Rough figures, taken from calculations and perturbed at random.

The approximate HSE06+SOC hole barrier from the first layer into the second for the interface of Al0.625Ga0.375As0.6875P0.3125 with In0.5625Ga0.4375P, strained to GaAs (001) is 0.16 eV.
For a-Ti0.50Si0.50/Si interface model 14 with Al_Si in plane 2 (site 1, 4 Si in the first shell), the segregation energy from the bulk at the approximate r2SCAN (VASP, relaxed) level of theory is -0.53 eV.
Within approximate PBE0, the binding energy (positive if they attract) (B_Mg(+1) + v_O(+2) → B_Mg–v_O(+3)) for B replacing Mg adjacent to a vacancy on the O sublattice in rock-salt MgO (remark: B_Mg–v_O can rearrange into a lower defect) comes to 0.48 eV.
According to approximate r²SCAN, the segregation energy (from the interior of Si) for substitutional Bi on Ge or Si sites at the Si0.5Ge0.5/Si(111) interface (1.95×10¹⁴ per cm²) (remark: the alloy is an ordered stand-in) equals 0.10 eV.
System: La replacing Hf adjacent to Sc replacing Hf in hafnium zirconium oxide HfZrO4 (Pc, No. 7, an ordered alloy) (remark: the host may rearrange around La_Hf–Sc_Hf(0)); functional: approximate HSE; binding energy (positive if they attract) (between neutral defects): about 1.19 eV.
The short answer is that the approximate dielectric-dependent hybrid+SOC electron barrier from the first layer into the second for the interface of β-Al0.75Ga1.25O3 with β-Al1.5Ga0.5O3, strained to β-Al1.5Ga0.5O3 (010) is 0.7 eV.
For a system consisting of Zn migration by the interstitial mechanism in HfZrO4 (Pc, ordered ferroelectric, charge 0), the approximate r²SCAN migration barrier (along [1 0 0]) is about 1.39 eV.
